Formula; Functional; Remark; Result
a-Mg24.6Si17.1Ti2.2O41.5N14.6; ML-HSE06 hybrid DFT; a learned potential made the glass; predicted E_g (with band tails) 3.9 eV
a-GeSeS (atomic ratio Ge:Se:S = 38:24:38); ML-HSE06 hybrid DFT; a learned potential made the glass; predicted electronic gap not counting tail states 2.5 eV
a-GeSiSbTeS (atomic ratio Ge:Si:Sb:Te:S = 19:14:11:31:25); ML-HSE06 hybrid DFT; a learned potential made the glass; predicted electronic gap not counting tail states 1.8 eV
a-Si21.3Ta5.3Al5Ti3.9O50.9N13.5; ML-HSE06 hybrid DFT; a learned potential made the glass; predicted E_g (with band tails) 3.4 eV
amorphous Si36Ta35Y29 oxynitride with 18% N; ML-HSE06 hybrid DFT; a learned potential made the glass; predicted E_g (with band tails) 4.1 eV
amorphous As94Sc6 oxide; ML-r2SCAN meta-GGA; a learned potential made the glass; predicted E_g (with band tails) 3.3 eV
amorphous Ge22As37Se41; ML-r²SCAN+D3; a learned potential made the glass; predicted electronic gap not counting tail states 1.5 eV
a-Ta20.7Mg13.8O65.5; ML-HSE06 hybrid DFT; a learned potential made the glass; predicted E_g (with band tails) 4.8 eV